Machine-learning estimates, not calculations

formula  theory  remark  work of separation [J/m²]
I4/mmm NbGa3(001) on Pna21 CdP2(100)  ML-r2SCAN+rVV10  this method failed a lab check: work of separation  1.4
Fdd2 PdF4(100) on Cmc21 Mg2PN3(100)  ML-r2SCAN+rVV10  -  3.3
Ir₃Si(101) [I4/mcm]/Sr₂PdO₃(001) [Immm] stack  ML-r2SCAN+rVV10  this method failed a lab check: work of separation  0.9
NiGe(101) [Pnma]/TaC(100) [Fm3̄m] stack  ML-r2SCAN+rVV10  -  2.6
Fm-3m LaSb(100) on P4/mmm MnPt(001)  ML-r2SCAN+rVV10  -  2.2
BeS(110) [F4̄3m]/MgMoO₄(010) [C2/m] stack  ML-r2SCAN+rVV10  -  0.7
MoC(112̄0) [P6̄m2]/Re(101̄1) [P6₃/mmc] stack  ML-r2SCAN+rVV10  -  6.2
Pnma LaBO3(011) on P63/mmc K3P(0001)  ML-r2SCAN+rVV10  -  1
PdGa(100) [P2₁3]/SrNiF₆(101̄0) [R3̄m] stack  ML-r2SCAN+rVV10  this method failed a lab check: work of separation  1.7
NbB(010) [Cmcm]/Ag₂BaSnSe₄(001) [I222] stack  ML-r2SCAN+rVV10  this method failed a lab check: work of separation  2.5
P4/mbm RbAlF4(001) on P63mc CdSe(11-20)  ML-r2SCAN+rVV10  -  0.2
Pnma Nb2C(100) on Fm-3m DyH2(110)  ML-r2SCAN+rVV10  -  2.7